# Predictions of a model fitted to DFT for possibly hypothetical materials

| crystal | symmetry | system | theory | remark | result |
|---|---|---|---|---|---|
| copper carbide Cu2C | P2_1/m, no. 11 | (12-1) surface | ML-r2SCAN | - | vacuum work function 4.71 eV |
| Ni4B6O13 | P2_12_12_1, no. 19 | - | ML-r2SCAN+U, with HSE06's ε∞ | - | static dielectric constant κ 7.0 |
| Y4SeSb3 | Pm-3m, no. 221 | - | ML-r2SCAN+rVV10 | - | heat of formation -1.57 eV per atom |
| La12Mg2Zn | I-43m | (211) surface | ML-r2SCAN | - | surface energy per unit area 0.81 J m-2 |
| ML ZrSe2 on a Pt3Sn(111) electrode | - | - | ML-r2SCAN+rVV10 with HSE06 band edges | this method failed a lab check | E_c − E_F at the interface 0.33 eV |
| ZrGaPt6 intermetallic | P4/mmm, no. 123 | (212) surface | ML-r2SCAN | - | vacuum work function 4.85 eV |
| ytterbium tantalum vanadium oxide Yb2Ta10V3O35 | Pm, no. 6 | - | ML-r2SCAN+U, with HSE06's ε∞ | - | static dielectric constant κ 30.6 |
| zirconium ruthenium germanide ZrRuGe2 | Pbam, no. 55 | - | ML-r2SCAN | - | estimated band gap E_g 0.00 eV |